ML estimates:

We ran ML-DFT (r2SCAN) on Sc3Zn2Cr2P6Pt [Cm] and found that its Drude plasma frequency is 2.0 eV.

When SnRhMnTi [F-43m] is calculated with ML-DFT (r2SCAN), the E_f is -0.4 eV/atom.